Neural-network predictions for known or invented materials (not simulated directly)

[ML-DFT-r2SCAN] orthorhombic CaPtIn in Pnma, neutral missing indium atom, in the indium-rich limit: net magnetic moment change Δμ = 0.00 Bohr magnetons
[ML-DFT-r2SCAN] hexagonal PdNiP in P-62m, neutral missing nickel atom, in the nickel-rich limit: net magnetic moment change Δμ = 0.00 Bohr magnetons
[ML-DFT-r2SCAN] Mn2Pd7Zn3 in Fmmm, neutral Pd vacancy, Pd-rich: net magnetic moment change Δμ = 0.03 Bohr magnetons
[ML-r²SCAN+U] orthorhombic SrRaF4 in Cmc21, neutral missing strontium atom, in the strontium-rich limit: net magnetic moment change Δμ = 1.37 Bohr magnetons
[ML-DFT-r2SCAN] orthorhombic TiAu4 in Pnma, neutral missing gold atom, in the gold-rich limit: net magnetic moment change Δμ = 0.02 Bohr magnetons
[ML-DFT-r2SCAN] cubic CaB6 in Pm-3m, neutral missing boron atom, in the boron-rich limit: net magnetic moment change Δμ = 0.01 Bohr magnetons
[ML-DFT-r2SCAN] triclinic Fe4Ni2H9 in P-1, neutral missing iron atom, in the iron-rich limit: net magnetic moment change Δμ = -0.22 Bohr magnetons
[ML-DFT-r2SCAN] tetragonal MgAl2SiBr4 in I-42m, neutral missing magnesium atom, in the magnesium-rich limit: net magnetic moment change Δμ = 0.09 Bohr magnetons
[ML-DFT-r2SCAN] tetragonal BaAg2V4O12 in P4/nbm, neutral missing oxygen atom, in the oxygen-rich limit: net magnetic moment change Δμ = 0.00 Bohr magnetons
[ML-DFT-r2SCAN] hexagonal ScCo2 in P63/mmc, neutral missing scandium atom, in the scandium-rich limit: net magnetic moment change Δμ = 0.87 Bohr magnetons
[ML-DFT-r2SCAN] orthorhombic BiSbO4 in Pnna, neutral missing oxygen atom, in the oxygen-rich limit: net magnetic moment change Δμ = 0.00 Bohr magnetons
[ML-DFT-r2SCAN] tetragonal Ba8ZnPd5 in I-4, neutral missing palladium atom, in the palladium-rich limit: net magnetic moment change Δμ = 0.01 Bohr magnetons
[ML-DFT-r2SCAN] tetragonal Ag2Cu2O3 in I41/amd, neutral missing silver atom, in the silver-rich limit: net magnetic moment change Δμ = 0.94 Bohr magnetons
[ML-DFT-r2SCAN] triclinic Sr3Zr2Zn2N6 in P1, neutral missing strontium atom, in the strontium-rich limit: net magnetic moment change Δμ = 0.54 Bohr magnetons
[ML-DFT-r2SCAN] orthorhombic Y3AsO7 in Cmcm, neutral missing arsenic atom, in the arsenic-rich limit: net magnetic moment change Δμ = 1.10 Bohr magnetons
[ML-DFT-r2SCAN] Mg4Nb2O9 in P-3c1, neutral Mg vacancy, Mg-rich: net magnetic moment change Δμ = 1.41 Bohr magnetons
[ML-DFT-r2SCAN] cubic pyrochlore Bi2Ti2O7, neutral missing bismuth atom, in the bismuth-rich limit: net magnetic moment change Δμ = 1.03 Bohr magnetons
[ML-DFT-r2SCAN] hexagonal ScFeO3, neutral missing iron atom, in the iron-rich limit: net magnetic moment change Δμ = 3.14 Bohr magnetons
[ML-DFT-r2SCAN] Ti3B in R-3c, neutral B vacancy, B-rich: net magnetic moment change Δμ = 0.01 Bohr magnetons
[ML-DFT-r2SCAN] cubic Co11P5 in Pm-3m, neutral missing cobalt atom, in the cobalt-rich limit: net magnetic moment change Δμ = -1.43 Bohr magnetons
[ML-DFT-r2SCAN] Sr3MoO6 in P21/c, neutral Sr vacancy, Sr-rich: net magnetic moment change Δμ = 0.01 Bohr magnetons
[ML-DFT-r2SCAN] orthorhombic LaPdIn4 in Cmcm, neutral missing lanthanum atom, in the lanthanum-rich limit: net magnetic moment change Δμ = 0.00 Bohr magnetons
[ML-DFT-r2SCAN] triclinic Gd2W4O15 in P-1, neutral missing oxygen atom, in the oxygen-rich limit: net magnetic moment change Δμ = 0.00 Bohr magnetons
[ML-DFT-r2SCAN] monoclinic K2InSi4O10F in P21/m, neutral missing fluorine atom, in the fluorine-rich limit: net magnetic moment change Δμ = 0.98 Bohr magnetons